Ce (111)/HfO2 (−111) (baddeleyite structure) was studied in ML-r²SCAN+rVV10 (remark: this method failed a lab check), where its work of separation equals 1.80 J m-2.

Cs2Th2As3 (P-6m2) was studied in ML-r²SCAN, where its ΔEf equals -1.09 eV/atom.

amorphous Dy0.9Hf0.1O0.94N0.4/4H-SiC was studied in ML-r²SCAN with hybrid band edges (remark: a learned potential made the glass; this method failed a lab check; 4f levels left out), where its electron tunneling barrier equals -0.30 eV.

amorphous S-Sb-As-Te (10 at.% Sb, 7 at.% As and 5 at.% Te, balance S) was studied in ML-r²SCAN+D3 (remark: a learned potential made the glass), where its formation energy equals 0.01 eV/atom.

Ta2CTeS (P3m1) was studied in ML-r²SCAN+rVV10, where its shear modulus G equals 49 GPa.

Within ML-r²SCAN+rVV10, amorphous Hf22.7Si15.8O30.8N30.8 (remark: a learned potential made the glass) is found to have a volumetric mass density of 7.30 g/cc.

Within ML-HSE, amorphous S-As-Ga (26 at.% As and 12 at.% Ga, balance S) (remark: a learned potential made the glass) is found to have a predicted Eg excluding tail states of 2.37 eV.

bilayer MgIn2Se4 was studied in ML-r²SCAN+rVV10 (remark: this method failed a lab check), where its work of separation equals 0.256 J m-2.